The numbers that follow are not calculations or measurements: all are machine-learned estimates of what the specified method would give. Some random noise has been added.

For a complex of a H-for-N substitution and a Sr-for-B substitution (H_N–Sr_B) in h-boron nitride (P6₃/mmc), the estimated HSE06 association energy (neutral pair from neutral constituents, energy cost of separating the pair) is 4.8 eV.
When the Zr_i-W_i complex in hexagonal La2O3 is treated with estimated HSE06, the complex binding energy for neutral defects (positive means attraction) is 0.77 eV.
For Au on W's site next to Ca on W's site in 2H-WSe2 (P63/mmc), we find the estimated HSE06 binding energy (positive if they attract) (between neutral defects) to be 0.7 eV.
The estimated HSE06 result for the association energy (energy released on pairing) for neutral defects of the aluminum–chlorine complex (Al_i–Cl_O) in quartz-type GeO2 is 0.5 eV.
Estimated HSE06 | the complex formed by an In-for-Zn substitution and a Cr interstitial in wurtzite OZn (P63mc, hexagonal) | Eb (positive if bound) for neutral defects | 0.4 eV
With the estimated HSE06 functional, the binding energy (positive if they attract) (between neutral defects) for Ge on Al's site next to interstitial Ti in rhombohedral LaAlO3 (R-3c) works out to about 0.20 eV.
For a system consisting of the carbon–carbon complex (C_Si–C_i) in alpha-quartz silica, the estimated HSE06 binding energy of the complex (neutral pair from neutral constituents, energy released on pairing) is 1.2 eV.
The estimated HSE06 data give the binding energy (positive if they attract) (between neutral defects) for a S–Mo defect pair (S$_{\mathrm{N}}$–Mo$_{\mathrm{i}}$) in hexagonal BN as 1.2 eV.
In this work, the E$_{b}$ (energy cost of separating the pair) for neutral pair from neutral constituents for Re on Si's site next to Sb on N's site in beta-Si3N4 (P63/m) at the estimated HSE06 level is 2.4 eV.
Density functional theory with estimated HSE06 puts the binding energy Eb (neutral defects, > 0 is attractive) for the Pt-Cl pair (Pt_Zn–Cl_S) in zinc-blende ZnS at 1.9 eV.
Next is the (V$_\text{In}$ + Ba$_\text{In}$) complex in bixbyite indium oxide, where estimated HSE06 puts the binding energy E$_b$ (neutral defects, energy released on pairing) at 0.9 eV.
For P on N's site next to interstitial Zn in wurtzite AlN (P63mc), estimated HSE06 gives the Eb (neutral defects, positive = bound) as about 1.4 eV.
According to estimated HSE06, the binding energy for neutral pair from neutral constituents (isolated defects minus complex) for the Mo_i-Pd_i complex in rutile germanium(IV) oxide equals 2.1 eV.
Modelling the complex formed by the As vacancy and interstitial Cl (V_As–Cl_i) in cubic boron arsenide (F-43m) with estimated HSE06, one finds that the E_bind (positive = bound) for neutral pair from neutral constituents is 6.7 eV.
Based on estimated HSE06, the association energy (neutral defects, isolated defects minus complex) for S on O's site next to W on Sn's site in alpha-SnO (P4/nmm) is estimated at 0.5 eV.
In the case of a Sb-for-Ga substitution neighboring interstitial Ni in CuAu-I ordered In0.5Ga0.5As (alloy with ordered site occupancy), the binding energy (positive if they attract) (between neutral defects) from estimated HSE06 is 0.75 eV.
Estimated E_b for neutral defects (energy cost of separating the pair) for a pair made of interstitial C and interstitial Sc in rutile SnO₂ (P4₂/mnm, #136) (estimated HSE06): about 1.4 eV.
For an Al$_\text{i}$-N$_\text{O}$ pair in anatase TiO$_{2}$ (No. 141), the estimated HSE06 binding energy (positive if they attract) (between neutral defects) is 3.3 eV.
